C2 Ge1 Hf3 has an ML-estimated longitudinal sound velocity of approximately 5.8 km/s.